Within ML-HSE06 hybrid DFT, tetragonal tin antimonide (SnSb) (I4/mcm) is found to have an estimated band gap of 0.00 eV.
Within ML-r2SCAN+U, triclinic CaCuB2O6 (P-1) (temp. 300 K) is found to have a lattice thermal conductivity without isotope scattering of 7.1 W/(m K).
The point defect Fe_Ti in orthorhombic magnesium dititanate (MgTi2O5) (Cmcm) was studied in ML-HSE06 hybrid DFT (remark: further charges may be stable), where its E(+/0) - E_VBM equals 0.98 eV.
Within ML-r2SCAN meta-GGA, tetragonal NbO5As (P4/n) is found to have an electron band mass of 1.08 mₑ.